Estimates, from a fitted model

For each compound: ML-estimated a-axis lattice constant [angstroms]; ML-estimated Debye temperature θ_D [K]; ML-estimated polycrystalline shear modulus [GPa]
Fm-3m TbVSe4 8.71 207 20.3
Ga$_3$BTeO$_9$ (P6$_3$, No. 173) 8.66 458 51
P4/nmm CuBi0.91Pb0.09TeO 4.053 186 20.8
Mn$_{2.94}$V$_{0.06}$Pt$_5$ (P4/mmm, No. 123) 3.328 299 95
La$_4$CoCd (F$\bar{4}$3m, No. 216) 14.33 157 16.0
Na$_{1.14}$Mg$_{1.83}$Al$_{4.3608}$Ga$_{0.3792}$Si$_{1.23}$O$_{12}$ (P6$_3$/m, No. 176) 8.91 659 60
TmNdO$_3$ (R$\bar{3}$c, No. 167) 6.106 401 75
Ti$_{1.2}$Fe$_{0.8}$O$_3$ (R$\bar{3}$, No. 148) 6.45 549 61